| Crystal | Space group | Method | Result |
|---|---|---|---|
| orthorhombic Cr<sub>2</sub>Pd<sub>5</sub>Cu<sub>5</sub> | Pmmm, #47 | ML-r2SCAN | free-carrier plasma frequency 3.3 eV |
| Hf5Zr6In7Re3 | I4/mmm | ML-r2SCAN | r2SCAN plasma frequency 2.4 eV |
| TaFe4Pd | F-43m | ML-r2SCAN | free-carrier plasma frequency 3.1 eV |
| orthorhombic MnFe<sub>3</sub>Ge<sub>2</sub> | Cmc2<sub>1</sub>, #36 | ML-r2SCAN | free-carrier plasma frequency 2.9 eV |
| tetragonal La<sub>2</sub>RhCrC | P4/mmm, #123 | ML-r2SCAN | free-carrier plasma frequency 3.2 eV |
| HfPtAl2 | Cmcm | ML-r2SCAN | free-carrier plasma frequency 4.0 eV |
| triclinic ScTaZn<sub>3</sub>Cr<sub>3</sub>Fe<sub>6</sub>C<sub>4</sub> | P1, #1 | ML-r2SCAN | free-carrier plasma frequency 1.4 eV |
| tetragonal CuInGa | P4/nmm, #129 | ML-r2SCAN | free-carrier plasma frequency 8.0 eV |
| tetragonal Cu<sub>6</sub>IrMg | P4/mmm, #123 | ML-r2SCAN | free-carrier plasma frequency 5.2 eV |
| orthorhombic La<sub>3</sub>Ni<sub>4</sub>P<sub>4</sub> | Immm, #71 | ML-r2SCAN+rVV10 | free-carrier plasma frequency 2.6 eV |
| tetragonal CoRhSn<sub>4</sub> | P4/mmm, #123 | ML-r2SCAN | free-carrier plasma frequency 4.8 eV |
| rhombohedral MgRh<sub>2</sub>Sn<sub>4</sub> | R-3m, #166 | ML-r2SCAN | free-carrier plasma frequency 5.2 eV |
| rhombohedral HfTa<sub>2</sub>Fe<sub>9</sub> | R-3m, #166 | ML-r2SCAN | free-carrier plasma frequency 2.9 eV |
| Ba10ZnAgSn2Au12 | P42/nnm | ML-r2SCAN | free-carrier plasma frequency 2.9 eV |
| orthorhombic Sr<sub>3</sub>NbPd<sub>12</sub> | Pmma, #51 | ML-r2SCAN | free-carrier plasma frequency 2.9 eV |
| Ti5VCrSb | Pmm2 | ML-r2SCAN | free-carrier plasma frequency 1.9 eV |
| LaY4Ge3S | P6/mmm | ML-r2SCAN+rVV10 | free-carrier plasma frequency 2.2 eV |
| hexagonal TaMoPRu<sub>3</sub> | P-62m, #189 | ML-r2SCAN | free-carrier plasma frequency 3.1 eV |
| Sc2Mg2Ru | I4/mmm | ML-r2SCAN | free-carrier plasma frequency 4.3 eV |
| orthorhombic Sr<sub>3</sub>CaCo<sub>15</sub>Ni<sub>9</sub>Ru | Pmmm, #47 | ML-r2SCAN | free-carrier plasma frequency 3.3 eV |
| hexagonal Zr<sub>5</sub>CN<sub>4</sub> | P6<sub>3</sub>/mmc, #194 | ML-r2SCAN | free-carrier plasma frequency 4.1 eV |
| hexagonal Ni<sub>4</sub>IrPt<sub>3</sub> | P6<sub>3</sub>cm, #185 | ML-r2SCAN | free-carrier plasma frequency 4.6 eV |
| monoclinic CoAu<sub>2</sub>Sn<sub>4</sub> | C2/m, #12 | ML-r2SCAN | free-carrier plasma frequency 4.8 eV |
| orthorhombic ScHf<sub>6</sub>Pt<sub>7</sub>Ge<sub>7</sub> | Imm2, #44 | ML-r2SCAN | free-carrier plasma frequency 1.9 eV |
| Nb2V4Zn3In3 | C2/c | ML-r2SCAN | free-carrier plasma frequency 1.7 eV |
| PaBC | Cmcm | ML-r2SCAN | free-carrier plasma frequency 3.5 eV |
| orthorhombic CuSc<sub>3</sub> | Pmmn, #59 | ML-r2SCAN | free-carrier plasma frequency 2.2 eV |
| PrAu2Al | #225 | ML-r2SCAN | free-carrier plasma frequency 5.6 eV |
| Zr9Te2 | Pbam | ML-r2SCAN+rVV10 | free-carrier plasma frequency 1.7 eV |
| trigonal La<sub>3</sub>Pt<sub>7</sub>Ga<sub>2</sub> | P3m1, #156 | ML-r2SCAN | free-carrier plasma frequency 2.9 eV |
| Pt3FeSe4 | P-43m | ML-r2SCAN+rVV10 | free-carrier plasma frequency 2.2 eV |
| La2IrGa3 | Pmma | ML-r2SCAN | free-carrier plasma frequency 2.7 eV |